Approximate values from a learned model for real and hypothetical materials:

Compound; Space group; Theory; Least unscreened plasma energy over polarisations [eV]
Sr3RhP4; C2/m; ML-DFT (r2SCAN); 1.05
CaLa5Mg14Sn2Pd; C2/m, No. 12; ML-DFT (r2SCAN); 1.81
Ti3Au; P4/mmm, No. 123; ML-DFT (r2SCAN); 2.88
InMgAg; P-62m, No. 189; ML-DFT (r2SCAN); 5.93
CaZnAuGe2; P21/m; ML-r²SCAN+rVV10; 3.23
MgPdAu2; P4/mmm, No. 123; ML-DFT (r2SCAN); 4.82
HfSi2Cu2; Pmmn; ML-DFT (r2SCAN); 2.61
Ba2Al10Zn2Ag4Ge3Ru; P4/nmm, No. 129; ML-DFT (r2SCAN); 1.68
Li2Ag2Au; C2/m, No. 12; ML-DFT (r2SCAN); 5.81
InCuRh4Ga2; P4/mmm, No. 123; ML-DFT (r2SCAN); 4.78
Ca3Ti5Zn2Sn2Pd; C2/m, No. 12; ML-DFT (r2SCAN); 1.05
ordered Ba0.75Ca0.25Mg; P4/mmm, No. 123; ML-DFT (r2SCAN); 3.11
Ba3Zn2P4; C2/m; ML-r²SCAN+rVV10; 0.71
Y5RuCu4; P4/mmm, No. 123; ML-DFT (r2SCAN); 4.12
BeAg6BAsF6; P-3m1, No. 164; ML-DFT (r2SCAN); 0.80
C13Zr3; Amm2; ML-DFT (r2SCAN); 3.50
BaCu3Sn2; C2/m, No. 12; ML-DFT (r2SCAN); 2.37
MgZr2Zn2; P4/mbm, No. 127; ML-DFT (r2SCAN); 2.15
BaPd6Zn2; P4/mmm; ML-DFT (r2SCAN); 2.99
SrTa2Pt2; I4/mmm, No. 139; ML-DFT (r2SCAN); 2.80
ordered Y3SnSe1.5S0.5; C2/m, No. 12; ML-DFT (r2SCAN); 3.15
La2SbIrPd6; Fm-3m, No. 225; ML-DFT (r2SCAN); 2.53
WMn4Ir3; P4/mmm; ML-DFT (r2SCAN); 3.18
Ca2Co2Ag; Immm, No. 71; ML-DFT (r2SCAN); 2.05
ZrP2 (zirconium diphosphide); Pmn2_1, No. 31; ML-DFT (r2SCAN); 1.41
LiAlTl4GaAu4; P4/nmm, No. 129; ML-DFT (r2SCAN); 4.78
Nb3Ag3Pd3S10; P2/m, No. 10; ML-DFT (r2SCAN); 0.73
SrBa2YS4; P2/m, No. 10; ML-DFT (r2SCAN); 3.14
Sr5Ag2Sn2Pt5; C2, No. 5; ML-DFT (r2SCAN); 1.87
Au3Ag7Zn2; R-3m; ML-DFT (r2SCAN); 6.95
CaPt2Si2; I4/mmm, No. 139; ML-DFT (r2SCAN); 4.34
Mo2Ni9P; P4/mmm; ML-DFT (r2SCAN); 2.24